Surrogate-model predictions

HgCdTe₂(112) [P-4m2] [zincblende (110)] grown on CaCN₂(01-12) [R-3m] | surrogate r2SCAN+rVV10 | W_sep 0.33 J/m^2
TiAl(001) [P4/mmm] grown on Cu₂HgGeS₄(103) [I-42m] | surrogate r2SCAN+rVV10 (remark: this method failed a lab check: work of separation) | W_sep 4.16 J/m^2
Hf(0001) [P6₃/mmc] grown on Nb₃Te(100) [Pm-3n] | surrogate r2SCAN+rVV10 | W_sep 4 J/m^2
WSi₂(001) [I4/mmm] grown on Co₂MnGa(100) [Fm-3m] | surrogate r2SCAN+rVV10 | W_sep 4.62 J/m^2
LaZn(100) [Pm-3m] grown on PdGa(100) [P2₁3] | surrogate r2SCAN+rVV10 | W_sep 2.5 J/m^2
Pm-3n Nb3Ge(100) on P42/mnm MoO2(100) | surrogate r2SCAN+rVV10 | W_sep 2.63 J/m^2
RuP₂(010) [Pnnm] grown on Ca₃VN₃(010) [Cmcm] | surrogate r2SCAN+rVV10 | W_sep 1.21 J/m^2
rock salt-type HfC(110)–Cu(001) interface | surrogate r2SCAN+rVV10 (remark: this method has passed no lab check, and failed one on pairs that react) | W_sep 3.58 J/m^2
P-6m2 MoP(10-11) on R-3m RbDyO2(0001) | surrogate r2SCAN+rVV10 (remark: this method failed a lab check: work of separation) | W_sep 0.42 J/m^2
WSi₂(001) [I4/mmm] grown on CrB₄(100) [Pnnm] | surrogate r2SCAN+rVV10 | W_sep 4.52 J/m^2
YZn(110) [Pm-3m] grown on YVO₄(110) [I4₁/amd] | surrogate r2SCAN+rVV10 (remark: this method failed a lab check: work of separation) | W_sep 1.5 J/m^2
YGe₃(001) [Cmcm] grown on Mg₂Sn(110) [Fm-3m] | surrogate r2SCAN+rVV10 (remark: this method failed a lab check: work of separation) | W_sep 1.18 J/m^2
Ta₂AlC(0001) [P6₃/mmc] grown on PrCd(111) [Pm-3m] | surrogate r2SCAN+rVV10 | W_sep 2.99 J/m^2
Im-3m Mo(110) on P63/mmc Sr(10-10) | surrogate r2SCAN+rVV10 | W_sep 2.15 J/m^2
I4/mmm Pt2Si(101) on Pm-3m ScAl3(110) | surrogate r2SCAN+rVV10 | W_sep 3.37 J/m^2
I4/mmm La2BiO2(103) on P4/mmm MnPt(110) | surrogate r2SCAN+rVV10 | W_sep 1.86 J/m^2
CoSi(110) [P2₁3] grown on Bi(01-12) [R-3m] | surrogate r2SCAN+rVV10 | W_sep 1.23 J/m^2
P6/mmm HfB2(0001) on P63/mmc ZrNi3(0001) | surrogate r2SCAN+rVV10 | W_sep 5.63 J/m^2
ZrO₂(101) (tetragonal zirconia type)–Rh(001) interface | surrogate r2SCAN+rVV10 (remark: this method failed a lab check: a work of adhesion's change between two substrates) | W_sep 1.63 J/m^2
K₂Pt(110) [Fm-3m] grown on BiO₂(100) [C2/c] | surrogate r2SCAN+rVV10 | W_sep 1.44 J/m^2
LiGa(110) [Fd-3m] grown on Nb₃Te₄(10-10) [P6₃/m] | surrogate r2SCAN+rVV10 | W_sep 1.15 J/m^2
Hf₅Al₃N(10-10) [P6₃/mcm] grown on Pd₄Se(100) [P-42₁c] | surrogate r2SCAN+rVV10 | W_sep 4.77 J/m^2
LaSb(100) [Fm-3m] grown on ErAuSn(110) [F-43m] | surrogate r2SCAN+rVV10 (remark: this method failed a lab check: work of separation) | W_sep 1.55 J/m^2
Pd₃Sn(110) [Pm-3m] grown on Nb₅Se₄(100) [I4/m] | surrogate r2SCAN+rVV10 | W_sep 1.44 J/m^2